Properties predicted by machine learning for real and hypothetical materials.

With ML-HSEsol, we obtain for Hg27OSe26 in #216 a formation energy of -0.3 eV per atom.
Calculations on the (110) surface plane of Pt2Sb in #58 with ML-DFT (r2SCAN) yield a work function of 4.8 eV.
Calculations on OsO2 on ZnO(0001) with ML-r²SCAN with HSE06 band edges (remark: this method failed a lab check) yield an electron barrier of 1.0 eV.
Calculations on amorphous N91Sb5B4 oxide with ML-r²SCAN with HSE06's shift (remark: a learned potential made the glass; this method failed a lab check) yield a predicted Tauc gap of 4.3 eV.